Approximate values from a learned model:

compound; symmetry; system; method; remark; result
crystalline ReZrN2 gate on a-Al2O3; -; -; ML-r2SCAN meta-GGA; "a learned potential made the glass; this method failed a lab check"; metal gate effective work function 4.48 eV
Ca9Te3H18W2O29; No. 24; -; ML-r2SCAN meta-GGA; -; conduction-band effective mass 4.1 m0
Rb2GeCaF5; No. 36; -; ML-r2SCAN+rVV10; -; m_h 3.6 m0
Hf4UTi5Bi2; No. 129; -; ML-r2SCAN meta-GGA; -; estimated band gap 0.00 eV
Si0.15625Ge0.84375/Si0.5625Ge0.4375 on Si(001); -; -; ML-HSE06 with spin–orbit coupling; this method failed a lab check; valence band offset (Si0.15625Ge0.84375 relative to Si0.5625Ge0.4375) 0.43 eV
BiHgO2I; No. 99; -; ML-HSE06 hybrid DFT; -; estimated band gap 1.92 eV
AgNbO3/PbHfO3 on Sr0.5Pb0.5ZrO3(001); -; -; an ML model of a dielectric-dependent hybrid with spin–orbit coupling; this method failed a lab check; valence band offset (AgNbO3 relative to PbHfO3) 0.00 eV
Sc4Ni2Ag3Sn3; No. 77; -; ML-r2SCAN meta-GGA; -; estimated band gap 0.00 eV
Ni3Se4O10Cl2; No. 12; -; ML-r2SCAN+U and HSE06; -; static k value 7.8
Y8PTe4Sb3; No. 166; -; ML-r2SCAN+rVV10; -; bare plasma frequency ω_pl 3.45 eV
germanium diarsenide; No. 55; (2 0 1)-oriented surface; ML-r2SCAN+rVV10; -; E_vac − E_VBM 5.21 eV
LiCa2Ga; No. 11; -; ML-r2SCAN, quasi-harmonic to first order; -; α_V/3 at room temperature (r2SCAN) 20.7 ppm/°C